Task: estimate the ML-r2SCAN result for a stack with a mixed oxide of thallium (75%) and gallium (25%) between amorphous SiO2 and amorphous HfO2 (remark: a learned potential made the glass; this method failed a lab check; the HfO2 is largely crystalline).
Answer: ΔV_T -1.036 V